| Crystal | Symmetry | Functional | Predicted minimum direct energy gap [eV] |
|---|---|---|---|
| triclinic C15H15F2PS3 | P-1, #2 | ML-r²SCAN+rVV10 | 2.29 |
| cubic ZrMgN2 | Fd-3m, #227 | ML-r²SCAN+rVV10 | 1.17 |
| monoclinic K4BSbO6 | C2, #5 | ML-r2SCAN | 3.26 |
| monoclinic CoCrP2O7 | C2/c, #15 | ML-HSE06 | 3.89 |
| trigonal ReSeS (rhenium sulfide selenide) | P3m1, #156 | ML-r²SCAN+rVV10 | 1.14 |
| monoclinic Ti2O9N2 | C2/m, #12 | ML-r²SCAN+rVV10 | 2.97 |
| ZnMn2(PO4)2 | R-3 | ML-r²SCAN+U | 3.90 |
| CaCu3As7PAu | P21/m | ML-r2SCAN | 0.57 |
| NaIrZnH6 | F-43m | ML-r2SCAN | 4.07 |
| VCrFe2O6 | R3m | ML-r²SCAN+U | 1.05 |
| cubic In2ScLa6N9 | F-43m, #216 | ML-r2SCAN | 1.32 |
| rhombohedral CrInO3 | R-3, #148 | ML-HSE06 | 3.75 |